Estimated by a model fitted to DFT

{"formula": "2H-AlN", "case": "Lu on the Al sublattice adjacent to an empty N lattice site", "xc": "surrogate HSE06", "remark": "shallow levels aren't counted", "ε(-1/-2) referenced to the valence band edge [eV]": 5.13}
{"formula": "hexagonal La2O3", "sg": "P-3m1", "case": "Al on La's site next to interstitial Cl", "xc": "ML-HSE06", "energy released by the reaction Al_La(0) + Cl_i(-1) → Al_La–Cl_i(-1) [eV]": 0.69}
{"formula": "theta-Al2O3", "case": "substitutional F on the O site and the Na-on-Al substitution side by side", "xc": "ML-estimated HSE06", "energy lowering upon pairing, F_O(+1) + Na_Al(0) → F_O–Na_Al(+1) [eV]": 1.02}
{"formula": "rhombohedral LaAlO3", "case": "N_O-Si_La pair", "xc": "ML-estimated HSE06", "remark": "shallow levels aren't counted", "+6/+5 charge-state transition energy above the VBM [eV]": 0.05}
{"formula": "rock-salt TaC", "case": "vacancy-assisted Pt on C sites (with V_C)", "xc": "ML-estimated r2SCAN", "diffusion barrier [eV]": 4.09}
{"formula": "rutile SnO2", "case": "single O vacancy in the first coordination shell of one Cu atom in an interstitial position", "xc": "surrogate HSE06", "binding energy for all-neutral constituents [eV]": 1.07}
{"formula": "wurtzite ZnO", "case": "B on Zn's site next to interstitial Zn", "xc": "estimated HSE06", "neutral-state association energy [eV]": 0.89}
{"formula": "hcp Co", "case": "Li substituting Co and migrating via a Co vacancy", "xc": "estimated r2SCAN", "long-range migration barrier [eV]": 0.82}
{"formula": "alpha-GaN", "case": "nearest-neighbor pair of Sn on the Ga site and Li in place of one Ga atom", "xc": "ML-HSE06", "binding energy (positive if they attract) (Li_Ga(-2) + Sn_Ga(+1) → Li_Ga–Sn_Ga(-1)) [eV]": 1.01}
{"formula": "cubic BN", "case": "Sc on B's site next to interstitial Cl", "xc": "surrogate HSE06", "pair binding energy at total charge +1 [eV]": 0.72}
{"formula": "cubic Sc2O3", "case": "As_O-Sb_Sc complex", "xc": "ML-HSE06", "energy gain upon As_O(+5) + Sb_Sc(+2) → As_O–Sb_Sc(+7) [eV]": -1.94}
{"formula": "ZrSiO4", "sg": "I41/amd", "case": "diffusing Ge interstitials, q = +4, zircon-type", "xc": "ML-predicted r2SCAN", "migration enthalpy [eV]": 1.06}